## BeP₂ [P2₁/c], point defect V_Be×, Be-rich
ML-r2SCAN results
E_form: 3.38 eV

## K₅TaO₅ [C2/c], (111) surface
ML-r2SCAN results
surface energy per unit area: 0.34 J/m2

## GaMo63N64 [Fm-3m]
ML-r2SCAN results
formation enthalpy: -0.44 eV atom⁻¹

## Zn₀.₅₆₂₅Cd₀.₄₃₇₅Se/In₀.₆₂₅Ga₀.₃₇₅As₀.₁₂₅P₀.₈₇₅ heterojunction (substrate: Zn₀.₆₂₅Cd₀.₃₇₅Se(001))
ML-HSE06 + SOC results
remark: this method failed a lab check
conduction band discontinuity ΔE_c (positive if higher in In₀.₆₂₅Ga₀.₃₇₅As₀.₁₂₅P₀.₈₇₅): 0.10 eV